Ga2Si4Sn3Te3 in Pmma, (103) surface by ML-DFT (r2SCAN) → electron work function 4.60 eV
Ag2MgSnS4 in P-42m by ML-DFT (r2SCAN) → electron effective mass m* 0.206 m_e
Ba3PoSe2 in P-3m1 by ML-DFT (r2SCAN) → high-frequency dielectric constant ε_∞ (r2SCAN) 5.26
BaSrTi2O6 (100) [I4mm] [perovskite (110)]/ZnP2 (001) [P4_32_12] interface by ML-r2SCAN+rVV10 with HSE06 band edges → valence-band offset (film minus the substrate) -2.38 eV
CaRu2O6 in P-31m, interstitial calcium diffusion, ion charge: 2, path: the easiest by ML-r2SCAN on a learned potential's paths → diffusion barrier 1.07 eV
Sn2VO6 in Amm2 by ML-DFT (r2SCAN) (remark: without LO-TO splitting) → maximum zone-center phonon frequency (no LO-TO splitting) 784 cm-1
Na2ReF6 in P4_2/mnm by ML-DFT (r2SCAN) (remark: without LO-TO splitting) → maximum zone-center phonon frequency (no LO-TO splitting) 636 cm-1
LiZnPS4 in I-4, calculated at 300 K by ML-DFT (r2SCAN) → k_L (no isotope scattering) 5.0 W m-1 K-1